{"formula": "Cu(001) on SiO2(100) (rutile structure)", "xc": "ML-r2SCAN+rVV10 with HSE06 band edges", "E_c − E_F at the interface [eV]": 2.26}
{"formula": "amorphous S31Sn20Te49", "xc": "ML-r2SCAN with HSE06's shift", "remark": "a learned potential made the glass; this method failed a lab check", "estimated E_Tauc [eV]": 0.51}
{"formula": "La8O8Te3Se", "sg": "P42/nmc", "xc": "ML-DFT (r2SCAN)", "electron band mass [m_0]": 1.04}
{"formula": "Zr4AlN2", "sg": "Cmcm", "case": "(001) slab", "xc": "ML-DFT (r2SCAN)", "surface energy σ [J m⁻²]": 1.93}
{"formula": "Mn2WO5", "sg": "P-1", "xc": "ML-DFT (r2SCAN)", "formation energy from the elements [eV atom⁻¹]": -2.16}
{"formula": "Nb2Be3Al", "sg": "P63/mmc", "case": "(11-22) slab", "xc": "ML-DFT (r2SCAN)", "surface energy σ [J m⁻²]": 2.61}
{"formula": "Ta8Mn3Ni21Pt4", "sg": "I-4m2", "xc": "ML-DFT (r2SCAN)", "estimated E_g [eV]": 0.00}
{"formula": "AgSb2Te4", "sg": "Fd-3m", "case": "Ag and Sb on each other's sites, charge: 0", "xc": "ML-r2SCAN+rVV10", "energy cost of swapping two nearby atoms [eV]": 0.49}
{"formula": "1L PtS2 on an Al(111) electrode", "xc": "ML-r2SCAN+rVV10", "unrelaxed work of separation W_sep [J m⁻²]": 0.77}
{"formula": "Si0.15625Ge0.84375/In0.375Al0.625P on Si0.03125Ge0.96875(001)", "xc": "ML-HSE06+SOC", "remark": "this method failed a lab check", "hole barrier from the first layer into the second layer [eV]": 1.23}
{"formula": "yttrium", "sg": "Fm-3m", "case": "isolated Cr solute atom", "xc": "ML-DFT (r2SCAN)", "heat of solution ΔH_sol from the pure element [eV]": 0.82}
{"formula": "Lu2CuTe4", "sg": "Fd-3m", "case": "(110) slab", "xc": "ML-r2SCAN+rVV10", "surface energy σ [J m⁻²]": 0.63}